Estimates for ideal, clean interfaces

Compound  Functional  Remark  W_sep [J/m²]
interface between La (111) and HfSi₂ (111)  ML-r2SCAN+rVV10  this method has passed no lab check, and failed one on pairs that react  2.94
trigonal HfTe₂ (0001) covered by monoclinic Nb₂Se (001)  ML-r2SCAN+rVV10  -  0.55
Fm-3m LaH2(110) on Fm-3m Pd(110)  ML-r2SCAN+rVV10  -  3.52
P-421m AgYTe2(100) on P21/m TiS3(10-1)  ML-r2SCAN+rVV10  -  0.23
Pmmn Ag3Sn(001) on Pm-3n V3Si(100)  ML-r2SCAN+rVV10  -  2.66
antiperovskite Na₃OCl (100) covered by stannite Cu₂CdGeTe₄ (001)  ML-r2SCAN+rVV10  -  0.86
P-3m1 HfS2(0001) on P42/mnm TiO2(110)  ML-r2SCAN+rVV10  -  0.28
α-ZnAl₂S₄ (110) covered by fcc Cu (110)  ML-r2SCAN+rVV10  this method failed a lab check: work of separation  1.35
tetragonal ZnGeAs₂ (110) covered by hexagonal PtSn (101̄1)  ML-r2SCAN+rVV10  this method failed a lab check: work of separation  1.75
P6/mmm HfB2(0001) on P63/mmc InSe(0001)  ML-r2SCAN+rVV10  this method failed a lab check: work of separation  2.26
orthorhombic NiGe (011) covered by cubic FeNi₃ (100)  ML-r2SCAN+rVV10  -  3.26
orthorhombic W₂C (010) covered by tetragonal Mo₅Si₃ (110)  ML-r2SCAN+rVV10  -  4.67
wurtzite-stannite Cu₂MgSiSe₄ (110) covered by orthorhombic Pt₂Ge₃ (100)  ML-r2SCAN+rVV10  this method failed a lab check: work of separation  1.05
rhombohedral NaRhO₂ (101̄4) covered by tetragonal Bi₂O₂Se (103)  ML-r2SCAN+rVV10  -  1.09
cubic TiIr₃ (111) covered by hexagonal Ni₃N (0001)  ML-r2SCAN+rVV10  -  5.32
cubic AuZn (111) covered by hexagonal Hf₅Si₃ (0001)  ML-r2SCAN+rVV10  -  3.92
fluorite-type NiSi₂ (111) covered by fcc Pd (100)  ML-r2SCAN+rVV10  -  4.13
cubic LaMg₂ (100) covered by tetragonal Cr₅B₃ (001)  ML-r2SCAN+rVV10  -  3.03
hexagonal Pt₂Ge (101̄0) covered by trigonal Zr₅Te₆ (112̄0)  ML-r2SCAN+rVV10  -  2.62
B2 HoMg (100) covered by orthorhombic Cu₃Ge (100)  ML-r2SCAN+rVV10  -  2.55
orthorhombic La₂TiO₅ (001) covered by tetragonal AgAuF₄ (110)  ML-r2SCAN+rVV10  -  1.27
P63/mmc Ti(0001) on R-3m RbLuS2(0001)  ML-r2SCAN+rVV10  this method failed a lab check: work of separation  0.33
Pnma PtGe(001) on P4/nmm SmSF(001)  ML-r2SCAN+rVV10  this method failed a lab check: work of separation  0.89
cubic antiperovskite Ca₃PN (100) covered by hexagonal Co (101̄1)  ML-r2SCAN+rVV10  this method failed a lab check: work of separation  1.86
bcc Cr (111) covered by trigonal ZrTe₂ (0001)  ML-r2SCAN+rVV10  -  1.97
rock-salt NiO (100) covered by fcc Pd (110)  ML-r2SCAN+rVV10  this method failed a lab check: work of separation  1.59
P63/mmc Ti2GaN(10-10) on I4/mmm Ba2PbO4(110)  ML-r2SCAN+rVV10  this method failed a lab check: work of separation  2.27
cubic CsPbF₃ (100) covered by orthorhombic Pd₇Se₄ (100)  ML-r2SCAN+rVV10  this method failed a lab check: work of separation  0.67
TiO₂ (110) (P4₂/mnm) covered by cubic MgAg (110)  ML-r2SCAN+rVV10  this method failed a lab check: work of separation  1.49
orthorhombic Sr₂Sn (001) covered by hexagonal MgTe (101̄0)  ML-r2SCAN+rVV10  -  0.81
cubic BAs (110) covered by tetragonal CoPt (001)  ML-r2SCAN+rVV10  this method failed a lab check: work of separation  3.29
RuAl(110) on TiB(101) (FeB structure)  ML-r2SCAN+rVV10  this method has passed no lab check, and failed one on pairs that react  4.02